{"formula": "InAs/Al0.3125In0.6875P heterojunction, strained to In0.625Al0.375As (001)", "xc": "ML-HSE06+SOC", "remark": "this method failed a lab check", "conduction band step from InAs to In0.6875Al0.3125P [eV]": 0.89}
{"formula": "(100) SrAcScO4 surface", "sg": "I4mm, tetragonal", "case": "from the bulk band edges", "xc": "ML-r²SCAN", "IP [eV]": 4.45}
{"formula": "NbGa2Sb2", "sg": "R-3m, rhombohedral", "xc": "ML-r²SCAN+rVV10", "remark": "without LO-TO splitting", "highest optical phonon frequency at Γ [1/cm]": 244}
{"formula": "(102) ZrRhGe surface", "sg": "Pnma, orthorhombic", "xc": "ML-r²SCAN", "surface energy per unit area [J/m2]": 2.03}
{"formula": "Ba2Sr4GeSi3", "sg": "P-4m2, tetragonal", "xc": "ML-r²SCAN", "K0 [GPa]": 31.3}
{"formula": "Mg10Al3In2Ag5Te20", "sg": "C2/c, monoclinic", "xc": "ML-r²SCAN and r²SCAN+rVV10", "static dielectric constant ε0": 9.0}
{"formula": "Os (0001)/Li-terminated LiAlO2 (101) interface", "xc": "ML-r²SCAN+rVV10 with HSE06 band edges", "electron injection barrier [eV]": 2.95}
{"formula": "RbCu2VS4", "sg": "Ama2, orthorhombic", "case": "Rb-site Ba", "xc": "ML-HSE", "remark": "further charges may be stable", "(0/+1) CTL above the VBM [eV]": 1.34}
{"formula": "(10-1) Rb3La2AuS4 surface", "sg": "P21/m, monoclinic", "xc": "an ML model of the study of adsorption in HSE06+D4 (starting from r²SCAN+rVV10's structures)", "adsorption energy E_ads of CO calculated using HSE06 with the D4 dispersion correction [eV]": -0.69}
{"formula": "RuZn3 deposited on AlGaN2 (10-10)", "xc": "ML-r²SCAN", "interfacial energy σ [J/m2]": 1.76}
{"formula": "AlSb/In0.9375Ga0.0625P on InAs(001)", "xc": "ML-HSE06+SOC", "remark": "this method failed a lab check", "conduction band step from AlSb to In0.9375Ga0.0625P [eV]": -0.94}
{"formula": "Co3Bi2C", "sg": "P63/mmc", "case": "(0001) surface", "xc": "ML-RPBE", "DFT (RPBE) adsorption energy for H* [eV]": 0.09}
{"formula": "GeSi2N4", "sg": "P-3, trigonal", "xc": "ML-r²SCAN", "Tr(κL)/3 of the isotopically pure material at 300 K (BTE, r2SCAN functional) [W m-1 K-1]": 88}
{"formula": "P4/nmm HfSiS(001) on P31c Si3N4(10-10)", "xc": "ML-r²SCAN+rVV10", "remark": "this method failed a lab check", "work of separation [J/m2]": 0.91}
{"formula": "HgMnGa4S8", "sg": "P-4, tetragonal", "xc": "ML-r²SCAN", "estimated bandgap energy [eV]": 2.15}
{"formula": "Cmcm TlI(010) on P42/mnm GeO2(100)", "xc": "ML-r²SCAN+rVV10 with HSE06 band edges", "valence band step from GeO2 to TlI [eV]": 3.79}